According to ML-DFT-HSE06, monoclinic VBa2Li3N4 (10-1) (space group No. 15) (from the bulk band edges) has an ionization potential of 2.3 eV.
According to ML-HSE06 + spin-orbit coupling, an In0.0625Al0.125Ga0.8125N/AlxGa1−xN (x = 0.25) heterostructure, (0001) orientation, at the in-plane lattice constant of GaN (remark: this method failed a lab check) has an electron barrier from the first layer into the second of 0.3 eV.
At the ML-r2SCAN with HSE06 band edges level, the oxygen self-interstitial in trigonal BeBaO2 (space group No. 152) (in the growth limit that most favours this defect) (remark: further charges may be stable) shows a formation energy with Fermi level in mid gap of 1.3 eV.
According to ML-DFT-r2SCAN, rhombohedral ULi6Se6 (space group No. 166) has a mean lattice thermal conductivity with one isotope of each element at 300 K by the Boltzmann equation in r2SCAN of 3.2 W/(m K).